| crystal | symmetry | theory | bulk elastic modulus [GPa] |
|---|---|---|---|
| tetragonal Zr-Pd-Tl compound ZrPd6Tl | P4/mmm, No. 123 | ML-r²SCAN | 163 |
| hexagonal Tm-Zn-Cr compound TmZn3Cr2 | P-62m, No. 189 | ML-r²SCAN | 89 |
| CaRh4O8 | R-3m | ML-r²SCAN | 95 |
| orthorhombic Li23PdTe12 (lithium palladium telluride) | Pmm2, No. 25 | ML-r²SCAN | 27 |
| orthorhombic Rh-Zn-Al compound Rh6ZnAl5 | Cmmm, No. 65 | ML-r²SCAN | 213 |
| cubic NaLi2Sb (sodium lithium antimonide) | Fm-3m, No. 225 | ML-r²SCAN+rVV10 | 32 |
| rhombohedral SrAl2Te2SeS | R3m, No. 160 | ML-r²SCAN | 31 |
| AgBi6Zr6S19Cl5 | P21/m | ML-r²SCAN+rVV10 | 33 |
| rhombohedral ZrSc5Sn2N4 (zirconium scandium tin nitride) | R3, No. 146 | ML-r²SCAN | 133 |
| cubic Pt-Mo-Ga compound Pt2MoGa | Fm-3m, No. 225 | ML-r²SCAN | 224 |
| Ca3Ta5NbIr12Pd8 | P1 | ML-r²SCAN | 206 |
| tetragonal BaCaSc6Ti2Os6Sb2 | P4mm, No. 99 | ML-r²SCAN | 80 |
| tetragonal Ca-Pt-Au compound Ca4PtAu3 | I4/mmm, No. 139 | ML-r²SCAN | 62 |
| Dy3SnTe2 | P21/m | ML-r²SCAN+rVV10 | 64 |
| hexagonal BaSn3O4 (barium tin oxide) | P-62c, No. 190 | ML-r²SCAN | 37 |
| rhombohedral BaSiF6 | R-3, No. 148 | ML-r²SCAN | 47 |
| rhombohedral Li3Cu3P2 (lithium copper phosphide) | R-3m, No. 166 | ML-r²SCAN+rVV10 | 69 |
| Ti3HSiO | Cmcm | ML-r²SCAN | 165 |
| triclinic PdSi4P4 | P1, No. 1 | ML-r²SCAN | 100 |
| triclinic ZrTi7V7O24(PO4) | P1, No. 1 | ML-r²SCAN+U | 151 |
| monoclinic Ni8Pd3As4 (nickel palladium arsenide) | C2/m, No. 12 | ML-r²SCAN | 179 |
| monoclinic CuSe3O9 | Cc, No. 9 | ML-r²SCAN | 25 |
| cubic Ca4Ga6O12Te | I-43m, No. 217 | ML-r²SCAN | 85 |
| MnRh6Ir | Fm-3m | ML-r²SCAN | 262 |
| triclinic Ti3O4F | P-1, No. 2 | ML-r²SCAN | 168 |
| monoclinic Ba-In-Sc compound Ba8In2Sc | C2/m, No. 12 | ML-r²SCAN | 13 |
| tetragonal Al-Zr-Rh compound AlZrRh6 | P4/mmm, No. 123 | ML-r²SCAN | 234 |
| orthorhombic LiTm2Al3Fe3B15 | Pmma, No. 51 | ML-r²SCAN | 200 |
| monoclinic ScAsS3 | P2_1/m, No. 11 | ML-r²SCAN+rVV10 | 35 |
| orthorhombic P2Ti3Al5 | Ibam, No. 72 | ML-r²SCAN | 119 |
| tetragonal Ta5Ir4Si (tantalum iridium silicide) | P4/mmm, No. 123 | ML-r²SCAN | 278 |
| Ba8SnP4 | R3 | ML-r²SCAN | 24 |